Properties predicted by machine learning for materials that may not exist (not first-principles results).

| Formula | Space group | Case | Method | Remark | Transition level above valence band (0/-1) [eV] |
|---|---|---|---|---|---|
| orthorhombic FeMo₂O₈Ti | Cmcm | silicon incorporated on the oxygen sublattice | ML-r2SCAN with HSE06 band edges | further charges may be stable | 1.07 |
| orthorhombic In₂Se₄Sr | Fddd | strontium vacancy | ML-r2SCAN+rVV10 with HSE06 band edges | further charges may be stable | 0.77 |
| monoclinic CdS₃Zn₂ | Cc | chromium incorporated on the zinc sublattice | ML-r2SCAN with HSE06 band edges | further charges may be stable | 2.68 |
| cubic InP | F-43m | magnesium incorporated on the indium sublattice | ML-DD-RSH-CAM | further charges may be stable | 0.02 |
| orthorhombic BrCuHgTe | Pmma | interstitial bromine | ML-r2SCAN+rVV10 with HSE06 band edges | further charges may be stable | 0.67 |
| cubic MgSe₄Y₂ | Fd-3m | vanadium incorporated on the magnesium sublattice | ML-r2SCAN+rVV10 with HSE06 band edges | further charges may be stable | 2.47 |
| orthorhombic AsPSnZn | I2₁2₁2₁ | indium incorporated on the tin sublattice | ML-r2SCAN with HSE06 band edges | further charges may be stable | 0.01 |
| In2Se2S | I41md | Mg on In's site | ML-DD-RSH-CAM | further charges may be stable | 1.04 |
| orthorhombic InO₆Y₃ | Cmc2₁ | interstitial yttrium | ML-hybrid DFT (HSE06) | further charges may be stable | 3.95 |
| trigonal GeO₆SeSr | P312 | fluorine incorporated on the selenium sublattice | ML-r2SCAN with HSE06 band edges | further charges may be stable | 2.71 |
| ullmannite-type BiIrS | - | carbon incorporated on the sulfur sublattice | ML-r2SCAN with HSE06 band edges | further charges may be stable | 0.79 |
| triclinic O₁₀Si₃SrY₂ | P-1 | platinum incorporated on the yttrium sublattice | ML-r2SCAN with HSE06 band edges | further charges may be stable | 2.89 |